Rough figures, taken from calculations and perturbed at random

{"compound": "monoclinic HfO2", "space_group": "P21/c", "system": "hafnium vacancy beside fluorine on the oxygen site", "method": "approximate HSE06", "remark": "the host may rearrange around F_O–v_Hf(0); the host may rearrange around v_Hf(0)", "binding energy with pair and constituents neutral [eV]": 4.95}